Estimates for ideal, clean interfaces

crystal & functional & remark & ideal work of separation [J/m^2] \\
\hline
Pd(100) grown on MgAl2O4(100) & ML-predicted r2SCAN+rVV10 & this method failed a lab check: work of separation & 1.47 \\
Au(100) grown on Ir3Si(001) & ML-predicted r2SCAN+rVV10 & - & 3.29 \\
Ti5Si3(10-10) grown on SrMg(110) & ML-predicted r2SCAN+rVV10 & - & 2.06 \\
Ag(100) grown on MgAl2Se4(0001) & ML-predicted r2SCAN+rVV10 & this method failed a lab check: work of separation & 0.46 \\
InN(10-10) grown on TlCl(110) & ML-predicted r2SCAN+rVV10 & - & 0.77 \\
AlSb(100) grown on Ca4As2O(001) & ML-predicted r2SCAN+rVV10 & - & 0.99 \\
Pnnm PtGe2(110) on Pa-3 PdAs2(100) & ML-predicted r2SCAN+rVV10 & - & 1.44 \\
Cd(10-10) grown on ScAl3(110) & ML-predicted r2SCAN+rVV10 & - & 1.9 \\
In6WO12(0001) grown on BaMg2Sb2(0001) & ML-predicted r2SCAN+rVV10 & - & 1 \\
interface between Al3Sc(111) and MnP-type NiSi(210) & ML-predicted r2SCAN+rVV10 & this method has passed no lab check, and failed one on pairs that react & 2.65 \\
interface between NiAl(110) and TiAl-terminated antiperovskite-type Ti3AlC(111) & ML-predicted r2SCAN+rVV10 & this method has passed no lab check, and failed one on pairs that react & 3.65 \\
La10Si8O3(10-10) grown on NbSb2(10-1) & ML-predicted r2SCAN+rVV10 & - & 1.71 \\